| formula | symmetry | system | theory | remark | result |
|---|---|---|---|---|---|
| Sr2MgGa3 | Cm | - | ML-r²SCAN | - | bulk modulus 40.4 GPa |
| a-La0.45Si0.24Hf0.18Zr0.13Ox | - | - | ML-r²SCAN+rVV10 | a learned potential made the glass | formation energy -3.60 eV/atom |
| ScInGa3WN7 | Pmn2_1 | - | ML-GW (G0W0@r²SCAN) | - | predicted band gap 3.54 eV |
| NbMn5Al2 | R-3m | (10-14) slab | ML-r²SCAN | - | surface energy 1.88 J/m² |
| HgRhP | P4/nmm | - | ML-r²SCAN | - | plasma frequency 4.38 eV |
| NaIn4Ag3Ge4Se16 | P1 | - | ML-HSE | - | predicted band gap 1.99 eV |
| Sc2Al6SnBi3O20 | P2_1 | Ag interstitial (Ag_i) | an ML model of the study of a defect (r²SCAN, against HSE06's band edges) | further charges may be stable | defect's formation energy in mid-gap, under the growth that favours it 2.90 eV |
| amorphous silicon-nitrogen (64 at.% Si and 36 at.% N, 2.465 g/cm3) | - | - | ML-r²SCAN+rVV10 | a learned potential made the glass | formation energy -0.51 eV/atom |